Machine-learning estimates.

At the ML-r2SCAN+rVV10 with HSE06 band edges level, a selenium self-interstitial (Se_i) in ordered Lu2Se1.5S1.5 (Pmc2_1, no. 26) (at the chemical potential limit most favorable to the defect) (remark: further charges may be stable) shows a formation energy ΔEf with the Fermi level at the center of the bandgap of 1.71 eV.
At the ML-rev-vdW-DF2 level, P3S (R-3m, no. 166) shows an estimated electronic band gap of 0.00 eV.
At the ML model of a dielectric-dependent hybrid + spin-orbit coupling level, LaIn0.75Al0.25O3/Ba0.5Sr0.5Hf0.5Ge0.5O3, strained to Ba0.5Ca0.5Sn0.75Ti0.25O3 (001) (remark: this method failed a lab check) shows a barrier height for electrons going from LaAl0.25In0.75O3 to Ba0.5Sr0.5Hf0.5Ge0.5O3 of 0.79 eV.
At the ML-DFT (r2SCAN) level, a (001)-oriented Ni3Rh2Au2 surface (I4/mmm, no. 139) shows an E_vac − EF of 4.92 eV.
At the ML-r2SCANh level, C7H5ON (P-1, no. 2) (remark: without LO-TO splitting) shows an ω_max(Γ) of 3251 1/cm.
According to ML-r2SCAN with HSE06 band edges, a film of ZrH on BP (110) (remark: this method failed a lab check) has a Schottky barrier Φn of 1.27 eV.
At the ML-r2SCAN+rVV10 level, a (001)-oriented PbSc2S4 surface (Cmcm, no. 63) shows a surface energy of 0.64 J/m².
According to ML-DFT (r2SCAN), crystalline Ag3Ti on top of a-Al2O3, interfacial oxygen 4.5 nm⁻² (remark: a learned potential made the glass; this method failed a lab check) has an effective work function (EWF) of 4.72 eV.
At the ML-r2SCAN+rVV10 with HSE06 band edges level, Pb (111) on a ZnF2 (100) substrate shows a Schottky barrier Φn of 0.29 eV.
According to ML-r2SCAN+rVV10, P6_3/mmc Zr3Al3C5 (0001) on a Pm-3m SrHg (110) substrate (remark: this method failed a lab check) has an interfacial work of separation of 1.64 J/m².
According to ML-r2SCAN+U, Rb2Y3WO2F10 (P-1, no. 2) has a modulus of elasticity in shear of 30.2 GPa.
According to ML-DFT (r2SCAN), Cs2HfNb2Ag6O11 (P2_1, no. 4) (remark: without LO-TO splitting) has an ω_max(Γ) of 808 1/cm.
At the ML model of a dielectric-dependent hybrid + spin-orbit coupling level, β-Ga0.5Al1.5O3/β-Al0.25In0.25Ga1.5O3, strained to β-Al1.25Ga0.75O3 (001) (remark: this method failed a lab check) shows a barrier height for electrons going from β-Al1.5Ga0.5O3 to β-Al0.25In0.25Ga1.5O3 of -1.46 eV.
At the ML model of a dielectric-dependent hybrid + spin-orbit coupling level, PbHf0.5Zr0.5O3/PbTi0.25Sn0.75O3, strained to K0.5Na0.5Ta0.25Nb0.75O3 (001) (remark: this method failed a lab check) shows a barrier height for electrons going from PbZr0.5Hf0.5O3 to PbSn0.75Ti0.25O3 of 0.17 eV.
At the ML-r2SCAN with hybrid band edges level, GaN covered by a-Nb0.6La0.4O2.1 (remark: a learned potential made the glass; this method failed a lab check) shows a conduction band discontinuity (Nb0.6La0.4O2.1 relative to GaN) of 1.27 eV.
At the ML-hybrid DFT (HSE06) level, P2OF4 (C2/c, no. 15) shows an estimated electronic band gap of 6.05 eV.
At the ML-RPBE level, a (10-10)-oriented Sn3SbAs surface (P3m1, no. 156) shows a DFT-RPBE adsorption energy E_ads of C of 4.20 eV.
At the ML model of a learned potential level, amorphous Sc40Al38Sr22 oxide shows a density of 3.66 g/cm³.
At the ML-DFT (r2SCAN) level, Np2AmO6 (P-3m1) shows a bulk modulus K of 187 GPa.
At the ML-DFT (r2SCAN) level, Mg4NiO5 (C2/c, no. 15) shows an ε_inf of 3.48.
At the ML-DFT (r2SCAN) level, BaYCuO3 (Pbcm) shows an electronic contribution to the dielectric constant from r2SCAN of 4.38.
According to ML-r2SCAN with HSE06's shift, glassy Al–Lu–Hf–O (30 at.% Al, 7.1 at.% Lu, 2.4 at.% Hf and 60.5 at.% O) (remark: a learned potential made the glass; this method failed a lab check) has an estimated Tauc bandgap Eg of 5.76 eV.
At the ML-HSE06 + spin-orbit coupling level, InSb0.125As0.875/In0.375Al0.625As0.875Sb0.125, strained to InP (110) (remark: this method failed a lab check) shows a barrier height for electrons going from InAs0.875Sb0.125 to In0.375Al0.625As0.875Sb0.125 of 0.73 eV.
At the ML-DFT (r2SCAN) level, Zr4Cu3Ga (Pmm2, no. 25) shows a plasma energy of 2.93 eV.
According to ML-DFT (r2SCAN), the (011) surface of Ag2MnTiTe4 (P21) has a surface energy of 0.22 J/m².
At the ML-DFT (r2SCAN) level, AgBiS2 (P6_3mc, no. 186) shows an ε_inf of 11.9.
At the ML-DFT (PBEsol) level, La4Os7Fe6 (Im-3m, no. 229) shows an estimated electronic band gap of 0.00 eV.
According to ML-r2SCAN with hybrid band edges, AlGaAs2 covered by a-Nb0.5Y0.5O1.71Sr0.19 (remark: a learned potential made the glass; this method failed a lab check) has a conduction band discontinuity (Nb0.5Y0.5O1.71Sr0.19 relative to AlGaAs2) of 0.67 eV.
At the ML-DFT (r2SCAN) level, Sc4GaGe2 (P1, no. 1) shows a formation energy from the elements of -0.80 eV atom⁻¹.
According to ML-r2SCAN with HSE06 band edges, germanium substituting for scandium (Ge_Sc) in CaSc2Te4 (Pnma, no. 62) (remark: further charges may be stable) has a (-/0) level relative to the valence band maximum of 0.32 eV.
At the ML-DD-RSH-CAM level, carbon substituting for silicon (C_Si) in ordered TiPtSn0.5Si0.5 (Pm, no. 6) (remark: further charges may be stable) shows a (-/0) level relative to the valence band maximum of 0.74 eV.
At the ML-DFT (r2SCAN) level, Gd6Mg14Ag4H6Os3 (I4/mmm, no. 139) shows a modulus of elasticity in shear of 36.4 GPa.